Estimated by a model fitted to DFT

crystal & method & remark & work of separation [J/m²] \\
\hline
InAs (110) [F$\bar{4}$3m] grown on GaN (0001)A [P6$_{3}$mc] & surrogate r²SCAN+rVV10 & - & 1.31 \\
ZrSi (010) [Cmcm] grown on La$_{4}$Ti$_{3}$O$_{12}$ (10$\bar{1}$4) [R$\bar{3}$] & surrogate r²SCAN+rVV10 & this method failed a lab check: work of separation & 1.17 \\